# A fitted model's guesses for possibly hypothetical materials

We ran ML-r2SCAN on TlAc2PaS6 (R3, rhombohedral) and found that its hole effective mass mp* is 1.53 m0. We ran ML-r²SCAN+rVV10 on C7H5OHf (P-1) and found that its hole effective mass mp* is 6.3 m0. When MgTiO4 (C2/m) is calculated with ML-r²SCAN+U, the hole effective mass mp* is 3.07 m0. When InAl7As8 (F-43m, cubic) is calculated with ML-r2SCAN, the hole effective mass mp* is 0.60 m0.